Estimates, from a fitted model

Columns: ML-estimated energy gap [eV]; ML-estimated modulus of rigidity [GPa]; ML-estimated mean atomic volume [Å³]
InSCl0.9I0.1 is 2.9 13.3 25.9
NaSb3PbS6 is 1.6 15.5 24.8
Cs2Ba3V4O14 is 3.1 16.9 18.53
Cd0.92Ca0.08F2 is 6.9 31.3 13.15
KErS1.8O0.2 is 3.9 31.9 24.3
KMgI3 is 4.5 8.1 37.0
orthorhombic PdCs2S2 (Cmc21, No. 36) is 1.8 12.9 30.2
BiTlSeO is 0.60 20.0 23.4